Rough figures, taken from calculations and perturbed at random.

Based on approximate DFT-r2SCAN, the energy barrier for migration along [0 0 1] for Ta migration by the interstitial mechanism in HfSiO4 (I41/amd, zircon-type, charge +2, unpaired electrons: 1) is estimated at about 0.19 eV.
With the approximate DFT-HSE06 functional, the migration energy (E_m) for three-dimensional transport for N migration by the vacancy mechanism in Y3Al5O12 (Ia-3d, garnet, on O's site, paired with a vacancy of O, charge +1) works out to 1.2 eV.
Modelling interstitial Ar (Arᵢ) diffusion in InP (net charge 0) with approximate DFT-HSE06, one finds that the migration energy (E_m) for three-dimensional transport is 0.8 eV.
Method: approximate DFT-r2SCAN; property: E_mig within the (0 0 1) plane; structure: Ca migration by the vacancy mechanism in AlN (P63mc, wurtzite, on Al's site, paired with a vacancy of Al, charge -4) (remark: The guest and the vacancy have formal charges of one sign, so they may repel, and be kept together only by the definition); value: 2.14 eV.
